Estimated by a model fitted to DFT

formula & symmetry & case & theory & remark & result \\
\hline
periclase (magnesium monoxide) & - & C$_{i}$-Br$_{O}$ pair & ML-HSE06 & shallow levels aren't counted & transition level ε(+5/+3) measured from the VBM 1.13 eV \\
wurtzite AlN & P63mc & Cl on N's site next to interstitial H & surrogate HSE06 & shallow levels aren't counted & transition level ε(+3/+1) measured down from the CBM 3.66 eV \\